README: all listed values are machine-learned estimates of what the stated method would give and should not be cited as calculations or measurements. Some random noise has been added.

With ML-r2SCAN, the segregation energy (minimum dopant energy over interface sites minus its energy within the semiconductor) for one Ni atom in an interstitial position at the boundary between Ge(001) and a film of Mo8P5 (remark: an idealized interface) is -2.0 eV.
We consider an extra O atom between lattice sites in the interfacial region of TaSi2/Ge(110) (remark: an idealized interface), for which the ML-r2SCAN segregation energy (final minus initial energy as the dopant leaves the semiconductor interior for the best interface site) is -1.7 eV.
If ML-r2SCAN is used for substitutional Ga on the Si site at the plane of contact between PdGa and Si(001) (remark: an idealized interface), the resulting dopant segregation energy (best interface site relative to the semiconductor interior, negative if the interface is preferred) is -0.9 eV.
For Zn at an interstitial site at the SiGe(001) face beneath a layer of amorphous Ti0.8B0.2O1.63N0.18 (remark: an idealized interface; a learned potential made the glass), the segregation energy per dopant atom expected from ML-r2SCAN is -2.08 eV.
According to ML-r2SCAN, the segregation energy (energy change on moving the dopant from inside the semiconductor to its most stable interface site) for the Mg_Ge substitutional defect at the Ge(001) face beneath a layer of YSi (remark: an idealized interface) equals about -1.72 eV.
Within ML-r2SCAN, the segregation energy (minimum dopant energy over interface sites minus its energy within the semiconductor) for a single Sn atom replacing Ge at an interface site in the Er5Si3 (Mn5Si3 type)/Ge(001) stack (remark: an idealized interface) comes to -0.3 eV.
If you need the best-site segregation energy for WSi2 (MoSi2 type) on SiGe(110) with one Zn atom in place of a host Si atom at the interface (remark: an idealized interface), ML-r2SCAN gives -0.9 eV.
The predicted segregation energy (dopant energy at the best interface site minus that inside the semiconductor) for Ga substituting for Si at the interface of Si(111) with an overlayer of Pb (remark: an idealized interface), using ML-r2SCAN, is -0.9 eV.
Using ML-r2SCAN, we find that the interface segregation energy (referenced to the dopant inside the semiconductor, negative if the best interface site attracts it) for the Mo_i defect at the interface between Mo3Si (A15) and Si(111) (remark: an idealized interface) is -1.8 eV.
